# A fitted model's guesses for real and hypothetical materials (not simulated directly)

[ML-r2SCAN+rVV10] Pb(111)/IrSi(011) (remark: this method failed a lab check): work of separation = 1.55 J/m²